Rough figures, taken from calculations and perturbed at random

Compound	Case	Theory	Remark	Result
monoclinic HfO2	S_O-F_i pair	approximate HSE06	S_O–F_i can rearrange into a lower defect	transition level above valence band (+1/-1) 2.6 eV
silicon	nearest-neighbor pair of a V_Si vacancy and an antimony atom occupying a silicon site	approximate HSE06	at or just beyond a band edge in HSE06	location of ε(+2/+1) above the valence band edge -0.25 eV